Crystal	Theory	Remark	Electron injection barrier [eV]
1L-HfS$_{2}$/As(0001) interface	ML-r²SCAN+rVV10 with HSE06 band edges	this method failed a lab check	0.2
monolayer BiOBr on WSi2(110)	ML-r²SCAN+rVV10 with HSE06 band edges	this method failed a lab check	-0.6
1L-GaS/Nb(110) interface	ML-r²SCAN+rVV10 with HSE06 band edges	this method failed a lab check	1.5
1L-MoSe$_{2}$/Ni(110) interface	ML-r²SCAN+rVV10 with HSE06 band edges	this method failed a lab check	0.8
1L-MoSSe (Se side down)/Ta$_{2}$Se interface	ML-r²SCAN+rVV10 with HSE06 band edges	this method failed a lab check	0.4
1L-MoSSe (S side down)/NbSe$_{2}$ interface	ML-r²SCAN+rVV10 with HSE06 band edges	this method failed a lab check	1.2
1L-SnSe/Ta(111) interface	ML-r²SCAN+rVV10 with HSE06 band edges	this method failed a lab check	0.8
monolayer SnO on Rh(100)	ML-r²SCAN+rVV10 with HSE06 band edges	this method failed a lab check	2.1
1L-MoSSe (S side down)/Tl(0001) interface	ML-r²SCAN+rVV10 with HSE06 band edges	this method failed a lab check	0.2
1L-GaS/ZrSiSe interface	ML-r²SCAN+rVV10 with HSE06 band edges	this method failed a lab check	1.4
1L-ZrSe$_{2}$/Hf(10-10) interface	ML-r²SCAN+rVV10 with HSE06 band edges	this method failed a lab check	0.4
1L-GaS/NbC(100) interface	ML-r²SCAN+rVV10 with HSE06 band edges	this method failed a lab check	0.3
1L-WSSe (S side down)/Mo(111) interface	ML-r²SCAN+rVV10 with HSE06 band edges	this method failed a lab check	0.6
monolayer GaS on Cr(100)	ML-r²SCAN+rVV10 with HSE06 band edges	this method failed a lab check	1.6
1L-MoS$_{2}$/Pt(110) interface	ML-r²SCAN+rVV10 with HSE06 band edges	this method failed a lab check	0.9
1L-HfSe$_{2}$/Re(0001) interface	ML-r²SCAN+rVV10 with HSE06 band edges	this method failed a lab check	0.2
monolayer MoTe2 on TaC(100)	ML-r²SCAN+rVV10 with HSE06 band edges	this method failed a lab check	0.3
1L-BiOI/Ag(100) interface	ML-r²SCAN+rVV10 with HSE06 band edges	this method failed a lab check	-0.6
1L-phosphorene/TiS$_{2}$ interface	ML-r²SCAN+rVV10 with HSE06 band edges	this method failed a lab check	1.3
1L-SnS/Ti$_{3}$C$_{2}$Cl$_{2}$ interface	ML-r²SCAN+rVV10 with HSE06 band edges	this method failed a lab check	1.6
1L-ZrS$_{3}$/ZrSiS interface	ML-r²SCAN+rVV10 with HSE06 band edges	this method failed a lab check	0.2
monolayer GaTe on Sb(01-12)	ML-r²SCAN+rVV10 with HSE06 band edges	this method failed a lab check	0.6
1L-SnO/Rh(111) interface	ML-r²SCAN+rVV10 with HSE06 band edges	this method failed a lab check	1.8
1L-PtS$_{2}$/TiS$_{2}$ interface	ML-r²SCAN+rVV10 with HSE06 band edges	this method failed a lab check	1.6